Approximate values from a learned model for real and hypothetical materials:

## amorphous As16Si84
ML-r2SCAN+D3 results
remark: a learned potential made the glass
predicted Eg (without band tails): 1.73 eV

## In2 Ni3 in P63/mmc, pair of In_Ni and Ni_In antisite defects, charge: 0
ML-r2SCAN meta-GGA results
E_f (close antisite pair): 1.73 eV

## C2 O6 Ti1(0 1 0) slab in P21/c
ML-r2SCAN+rVV10 results
surface energy γ: 0.76 J/m^2

## Ba1 Mg2 Sb2(0001) slab in P-3m1, from the bulk band edges
ML-r2SCAN+rVV10 results
ionization potential: 4.10 eV

## NbS3 in P-1, O on S's site
ML-r2SCAN+rVV10 with HSE06 band edges results
remark: further charges may be stable
(0/-1) level relative to the valence band maximum: 0.89 eV

## ordered In0.5Ga0.5Te in I4/mcm, neutral Te vacancy defect, Te-rich
ML-r2SCAN+rVV10 results
energy of formation: 2.16 eV

## Li1 O4 Rb1 S1 in P31c
ML-r2SCAN meta-GGA results
optical permittivity ε_opt: 2.19

## PtTe2 on BAs(110)
ML-r2SCAN with HSE06 band edges results
remark: this method failed a lab check
ΦBn: 1.40 eV